All values below are estimates from a machine-learned model of what the named method would give, not calculations or measurements. Some random noise has been added.

For the interstitial binding energy (relative to the existing neutral cluster and a distant neutral interstitial, positive if bound) of a monovacancy with four C substituted in its first shell in germanium with an interstitial F atom attached, ML-estimated HSE06 yields 1.78 eV.
Based on ML-estimated r²SCAN+rVV10, the work of separation (relaxed separated slabs minus the joined interface, per unit area, with the impurity on its preferred side) for the gallium(010)/Sr-terminated cubic perovskite-structured SrVO3(001) interface after the addition of 4.1e14 F atoms per square centimetre (remark: this method has passed no lab check, and failed one on pairs that react) is estimated at about 0.8 J/m².
Note on the zinc(0001)-on-anti-CdI2-structured tantalum hemicarbide (01-12) interface carrying 0.60 ML of O (remark: not checked against measurements): relaxed separation work (lower of the values for leaving the impurity on the film or on the substrate) with ML-estimated r2SCAN is 0.12 J/m².
Based on ML-estimated HSE06, the Eb (isolated defects minus complex) for neutral defects for Al on Si's site next to Au on Si's site in diamond cubic Si (Fd-3m) is estimated at 0.9 eV.
Turning to an extra Pd atom between lattice sites at the SiGe(110) face beneath a layer of lanthanum disilicide (remark: an idealized interface), the ML-estimated r2SCAN interface segregation energy (referenced to the dopant inside the semiconductor, negative if the best interface site attracts it) amounts to -3.0 eV.
Within the ML-estimated r2SCAN approximation, the best-site segregation energy for the Co interstitial located at the silicon(111)/platinum boundary (remark: an idealized interface) takes the value -2.3 eV.
